Estimated by a model fitted to DFT

| Crystal | Space group | System | Functional | Result |
|---|---|---|---|---|
| m-hafnia | - | complex of an interstitial N atom and a Cu dopant on a Hf site | estimated HSE06 | binding energy for Fermi level in the middle of the gap (isolated defects minus complex) 1.62 eV |
| 4H-silicon carbide | P6_3mc | C-vacancy-assisted migration of C-site vanadium, charge state -1 | ML-HSE06 | migration barrier 4.15 eV |